Surrogate-model predictions

ML-estimated r2SCAN+rVV10 gives cubic CdF₂(111) with a cubic ZrN(100) overlayer (remark: this method failed a lab check: work of separation) a work of separation of 1.92 J/m². ML-estimated r2SCAN+rVV10 gives tetragonal W₅Si₃(100) with an orthorhombic Nb₂C(100) overlayer a work of separation of 3.3 J/m². ML-estimated r2SCAN+rVV10 predicts that cubic Pd₃Sn(111) with a tetragonal Ta₂Ni(110) overlayer has a work of separation of 4.26 J/m². ML-estimated r2SCAN+rVV10 predicts that I4/mcm Hf2Si(001) on P63/mmc TlInS2(0001) (remark: this method failed a lab check: work of separation) has a work of separation of 0.9 J/m². ML-estimated r2SCAN+rVV10 gives hexagonal Ni₃N(11-21) with an orthorhombic NiB(111) overlayer a work of separation of 3.65 J/m². ML-estimated r2SCAN+rVV10 gives P-6m2 ZrTe(10-10) on Pm-3m HfRu(110) a work of separation of 1.85 J/m². ML-estimated r2SCAN+rVV10 predicts that trigonal Ge₂Sb₂Te₅(0001) with an orthorhombic Ca₃VN₃(100) overlayer has a work of separation of 0.77 J/m². ML-estimated r2SCAN+rVV10 predicts that the Ta₂Si(101)/Ti(0001) interface (remark: this method has passed no lab check, and failed one on pairs that react) has a work of separation of 4.81 J/m². ML-estimated r2SCAN+rVV10 predicts that cubic AlSb(110) with a cubic Rh₂P(100) overlayer (remark: this method failed a lab check: work of separation) has a work of separation of 3.29 J/m². ML-estimated r2SCAN+rVV10 predicts that hexagonal Ti₃Al(10-10) with a cubic Cr(111) overlayer has a work of separation of 3.69 J/m². ML-estimated r2SCAN+rVV10 gives orthorhombic Cs₂Se₃(110) with a cubic SrF₂(111) overlayer a work of separation of 0.23 J/m². ML-estimated r2SCAN+rVV10 gives cubic PtAl(100) with a cubic TmAu(110) overlayer a work of separation of 2.85 J/m².